Estimates, from a fitted model

Columns: ML-estimated Debye temperature [K]; ML-estimated indentation hardness [GPa]; ML-estimated linear thermal expansion coefficient [10⁻⁶/K]; ML-estimated thermal conductivity λ [W/(m K)]
SrNiAs: 271, 3.66, 15.4, 16.0
Sr0.63Ba0.37Sn5: 177, 1.16, 18.9, 9.7
TaFe1.23C0.15Te2.85: 176, 2.44, 15.3, 1.92
CdPIr5: 230, 6.8, 7.5, 13.7
TaAlPd2: 207, 4.34, 12.0, 10.9
Cr0.95Ni0.05: 590, 7.3, 9.1, 12.9
Nd2Fe3Si5: 444, 8.4, 11.5, 3.80
SrAl2Pt2: 238, 5.4, 12.4, 32.7
TiNiPN3: 595, 13.3, 8.6, 8.3
Ga2Pt3Ir: 228, 5.00, 10.6, 12.2
PtSSe: 225, 2.09, 9.4, 15.4
TaBi2: 196, 2.04, 10.3, 8.4
WF2: 258, 5.0, 11.6, 4.90
hexagonal Sr7La3 (P63mc): 146, 0.57, 19.6, 1.51
DyNiAs: 311, 5.00, 12.5, 8.3
LaP13: 348, 4.85, 10.9, 3.53
DyGe2Ir3: 307, 8.7, 8.4, 12.6
Nb3AlC2: 590, 3.62, 7.9, 16.0
Ho2Cd5Pb: 193, 2.11, 18.9, 19.7
SrPtSb2: 219, 3.18, 14.2, 11.0
Zr2As2Rh: 335, 5.9, 10.2, 5.2
Mn2SiIr: 373, 9.1, 10.8, 8.9
Ce3B6Ru8: 354, 11.5, 7.3, 16.4
Lu0.87Sc0.13MnSi: 349, 7.8, 12.1, 3.24
TbCuGe: 326, 3.43, 13.4, 10.7
YbAs2N4: 367, 7.0, 9.2, 8.0
Sm2In2Cu3B4O15: 445, 8.4, 7.7, 3.19
ScGe2Os2: 306, 7.9, 8.5, 6.9
Dy2In4Ce3: 176, 1.89, 13.2, 2.43
Bi4GeSe7: 176, 1.10, 15.7, 0.77
Cs2SnP2: 148, 1.79, 24.0, 1.08
CeSi3Cu: 397, 6.6, 11.9, 15.4